Values estimated by a neural network for possibly hypothetical materials.

When O10 Pt4 Zr1 (P-42_1m) is calculated with ML-DFT (r2SCAN), the formation energy is -1.2 eV atom⁻¹.